{"compound": "SrNbO3", "space_group": "Cmcm", "system": "neutral V_O center, oxygen chemical potential at its upper limit", "method": "ML-r2SCAN", "energy of formation [eV]": 6.15}
{"compound": "ScTiGe", "space_group": "P4/nmm", "system": "neutral V_Ti center, titanium chemical potential at its upper limit", "method": "ML-r2SCAN", "energy of formation [eV]": 2.39}
{"compound": "K3CoBr5", "space_group": "I4/mcm", "system": "neutral V_Br center, bromine chemical potential at its upper limit", "method": "ML-r2SCAN+U+rVV10", "energy of formation [eV]": 3.00}
{"compound": "Tl4Te3Pt2Se3O24", "space_group": "Pm", "system": "neutral V_O center, oxygen chemical potential at its upper limit", "method": "ML-r2SCAN", "energy of formation [eV]": 0.75}
{"compound": "Sr8Ag2Ge", "space_group": "Cm", "system": "neutral Ag vacancy, Ag-rich", "method": "ML-r2SCAN", "energy of formation [eV]": 0.59}
{"compound": "Al4As3Sb", "space_group": "P-43m", "system": "neutral V_As center, arsenic chemical potential at its upper limit", "method": "ML-r2SCAN+rVV10", "energy of formation [eV]": 4.19}
{"compound": "Rb12PaO7", "space_group": "R-3", "system": "neutral V_O center, oxygen chemical potential at its upper limit", "method": "ML-r2SCAN", "energy of formation [eV]": 4.85}
{"compound": "Zr2GeSi", "space_group": "P6_3/mmc", "system": "neutral V_Si center, silicon chemical potential at its upper limit", "method": "ML-r2SCAN", "energy of formation [eV]": 2.71}